# Approximate values from a learned model for real and hypothetical materials (not calculations)

LaCoB$_{3}$O$_{7}$ in Cmme; ML-r2SCAN+U+rVV10; saturation magnetization 0.000 T
Li2MnPt9 in P4/mmm; ML-r²SCAN; saturation magnetization 0.177 T